# Values estimated by a neural network for possibly hypothetical materials (not simulated directly)

With ML-HSE06, we obtain for CsSH (space group Pnma) a refractive index anisotropy (Δn) of 0.03.
With ML-r2SCAN+rVV10, we obtain for NaYHgCl6 (space group Cmcm) an electron DOS effective mass of 0.8 m₀.
With ML-r2SCAN, we obtain for monoclinic Y6GaSe5 (space group C2/m, no. 12) a localised surface plasmon Q factor (−ε_1/ε_2) for 633 nm light of 0.0.
Calculations on triclinic FrZrAgI3F3 (space group P-1, no. 2) with ML-r2SCAN+rVV10 shifted to the HSE06 gap yield a linear absorption coefficient (direct transitions, 589 nm) of 0 per μm.